# Learned estimates of DFT results for known or invented materials (not first-principles results)

| formula | space group | functional | result |
|---|---|---|---|
| tetragonal Ir4 Sc1 | I4/m | ML-DFT-r2SCAN | lowest plasmon 14 eV |
| monoclinic Cl8 H2 Li1 Sb1 | C2/m | ML-r²SCAN+rVV10 shifted to the HSE06 gap | Abbe number 21 |
| triclinic Ba3 Ca1 Ni4 O12 Sn2 | P-1 | ML-r²SCAN+U | vibrational free energy (100 K) 54 meV/atom |
| cubic ordered MgSe<sub>0.875</sub>S<sub>0.125</sub> | F-43m | ML-r²SCAN+rVV10 and r²SCAN | highest polar longitudinal frequency 361 cm-1 |
| cubic Al1 Fe4 Hf1 | F-43m | ML-DFT-r2SCAN | states at Fermi level 0.7 per eV per atom |
| Sc2Al2ZnCuO8 | R-3m | ML-DFT-r2SCAN | universal anisotropy index 0.9 |
| tetragonal K8 La1 Te1 | P4/nmm | ML-DFT-r2SCAN | magnetic moment 0.00 μB/atom |
| CuSc5S4 | I4/m | ML-DFT-r2SCAN | lowest plasma frequency 2.0 eV |